Properties predicted by machine learning for possibly hypothetical materials (not first-principles results):

* amorphous Sb63Sn19La18 oxide: ML-r2SCAN (remark: a learned potential made the glass) low-frequency dielectric constant 15.8
* amorphous In82Nb13Al5 oxide: ML-r2SCAN+rVV10 (remark: a learned potential made the glass) density (d) 6.46 g/cc